hexagonal Ag₄Al₃ intermetallic (space group No. 191) was studied in ML-r2SCAN, where its volume-normalized absorption cross section of a small nanosphere in water (400–700 nm) equals 12.4 μm²/μm³. monoclinic silver selenide (AgSe₂) (space group No. 11) was studied in ML-r2SCAN, where its volume-normalized absorption cross section of a small nanosphere in water (400–700 nm) equals 15.1 μm²/μm³. Mn3Pt2Au (space group P4/mmm) was studied in ML-r2SCAN, where its volume-normalized absorption cross section of a small nanosphere in water (400–700 nm) equals 12.2 μm²/μm³. Within ML-r2SCAN, monoclinic Co₅Al intermetallic (space group No. 8) is found to have a volume-normalized absorption cross section of a small nanosphere in water (400–700 nm) of 15.1 μm²/μm³. Within ML-r2SCAN, Ti2Au8Zn (space group C2/m) is found to have a volume-normalized absorption cross section of a small nanosphere in water (400–700 nm) of 13.0 μm²/μm³. Within ML-r2SCAN, Hf5Ru6Ta (space group Immm) is found to have a volume-normalized absorption cross section of a small nanosphere in water (400–700 nm) of 9.4 μm²/μm³. Within ML-r2SCAN, Y3Ir2La9 (space group Immm) is found to have a volume-normalized absorption cross section of a small nanosphere in water (400–700 nm) of 19.4 μm²/μm³. Within ML-r2SCAN, tetragonal Sc₂TiIn intermetallic (space group No. 123) is found to have a volume-normalized absorption cross section of a small nanosphere in water (400–700 nm) of 18.1 μm²/μm³. Sr2Au3As (space group Fmmm) was studied in ML-r2SCAN, where its volume-normalized absorption cross section of a small nanosphere in water (400–700 nm) equals 22.5 μm²/μm³. tetragonal strontium platinum zinc silicide (Sr₂Pt₄Zn₃Si) (space group No. 115) was studied in ML-r2SCAN, where its volume-normalized absorption cross section of a small nanosphere in water (400–700 nm) equals 23.2 μm²/μm³. Within ML-r2SCAN, cubic Ba₃Ru₄Ga₄ intermetallic (space group No. 217) is found to have a volume-normalized absorption cross section of a small nanosphere in water (400–700 nm) of 19.8 μm²/μm³. monoclinic La₆Zn₃Ga₆BW₄ (space group No. 12) was studied in ML-r2SCAN, where its volume-normalized absorption cross section of a small nanosphere in water (400–700 nm) equals 13.9 μm²/μm³. trigonal titanium gallium zirconium nitride (Ti₃GaZrN) (space group No. 164) was studied in ML-r2SCAN, where its volume-normalized absorption cross section of a small nanosphere in water (400–700 nm) equals 14.3 μm²/μm³. orthorhombic thulium strontium indium silicide (TmSrInSi) (space group No. 38) was studied in ML-r2SCAN, where its volume-normalized absorption cross section of a small nanosphere in water (400–700 nm) equals 14.4 μm²/μm³. hexagonal Th₅Pb₃ intermetallic (space group No. 193) was studied in ML-r2SCAN, where its volume-normalized absorption cross section of a small nanosphere in water (400–700 nm) equals 15.1 μm²/μm³. hexagonal Zr₆SnBi₂ intermetallic (space group No. 189) was studied in ML-r2SCAN, where its volume-normalized absorption cross section of a small nanosphere in water (400–700 nm) equals 16.2 μm²/μm³.